| crystal | symmetry | theory | B0 [GPa] |
|---|---|---|---|
| La2ThAlNi3V | #25 | ML-r2SCAN | 75 |
| Mg21Ga22NiC21 | #164 | ML-r2SCAN | 95 |
| K2TeS4 | #12 | ML-r²SCAN+rVV10 | 24.2 |
| Li3Ta5V3Fe3Sb5Si8 | R3m | ML-r2SCAN | 126 |